Estimates for ideal, clean interfaces

Compound	Functional	Remark	Work of separation [J/m²]
tetragonal Ti$_2$N(110) on cubic VN(100)	ML-predicted r2SCAN+rVV10	-	3.97
hexagonal MoN(11-20) on cubic CuBr(110)	ML-predicted r2SCAN+rVV10	this method failed a lab check: work of separation	1.42
orthorhombic CrB(021) on cubic Cu(110)	ML-predicted r2SCAN+rVV10	-	4.82
orthorhombic Hf$_3$AlN(001) on monoclinic Ga$_4$GeO$_8$(001)	ML-predicted r2SCAN+rVV10	this method failed a lab check: work of separation	3.33
tetragonal MnPt(001) on rhombohedral PdCoO$_2$(01-15)	ML-predicted r2SCAN+rVV10	-	3.62
orthorhombic MgGeN$_2$(010) on trigonal CaSb$_2$O$_6$(10-12)	ML-predicted r2SCAN+rVV10	-	2.1
trigonal HfS$_2$(0001) on orthorhombic BaCO$_3$(001)	ML-predicted r2SCAN+rVV10	-	0.29
Li(110) on CoSi(001) (FeSi structure)	ML-predicted r2SCAN+rVV10	this method has passed no lab check, and failed one on pairs that react	2.26
cubic PrPt$_2$(111) on cubic Ar(100)	ML-predicted r2SCAN+rVV10	this method failed a lab check: work of separation	0.32
K(110) on top of wolframite-type InTaO$_4$(010)	ML-predicted r2SCAN+rVV10	this method failed a lab check: a work of adhesion's change between two substrates	1.25
R-3m LaCuO2(11-20) on R-3m RbSmO2(0001)	ML-predicted r2SCAN+rVV10	-	0.34
tetragonal TiH$_2$(101) on rhombohedral MoS$_2$(0001)	ML-predicted r2SCAN+rVV10	this method failed a lab check: work of separation	1.24